Estimates, from a fitted model

Columns: ML-estimated thermal conductivity [W/(m K)]; ML-estimated Young's modulus [GPa]; ML-estimated bulk modulus K [GPa]; ML-estimated volume per atom [Å³]
GeHg4S6: 0.64 46 40.5 23.4
SrSb: 1.82 51 38.0 36.1
LaHS: 3.14 110 76 18.64
Rb3NdSe3: 0.91 25 21.7 36.9
In0.0112Zr1.1088Sb0.9Ir0.98: 8.1 180 158 20.4
Cu3Se2Br2: 1.91 33 33.5 22.1
Tl3AsSe4: 0.340 17 20.2 29.2
Mn2TiGe9: 8.6 190 108 15.96